Machine-learning estimates, not calculations

formula, functional, remark, work of separation [J/m²]
cementite-type Cr₃C(010) covered by hexagonal Pt₂Si₃(0001), ML-predicted r2SCAN+rVV10, -, 4.9
P6/mmm HfB2(10-11) on R-3m PdCoO2(01-12), ML-predicted r2SCAN+rVV10, -, 2.8
orthorhombic PdSi(011) covered by tetragonal CoPt(100), ML-predicted r2SCAN+rVV10, -, 3.5
orthorhombic YGe(010) covered by tetragonal Ni₃P(110), ML-predicted r2SCAN+rVV10, -, 2.6
Sc(0001)/C-terminated WC(0001), ML-predicted r2SCAN+rVV10, "this method has passed no lab check, and failed one on pairs that react", 7.8
tetragonal CdSnAs₂(110) covered by cuprite Cu₂O(110), ML-predicted r2SCAN+rVV10, -, 1.2
tetragonal Zr₂Si(101) covered by orthorhombic IrSi(011), ML-predicted r2SCAN+rVV10, -, 3.9
hexagonal Ti₅Si₃(101̄1) covered by orthorhombic Nb₃B₄(001), ML-predicted r2SCAN+rVV10, -, 4.7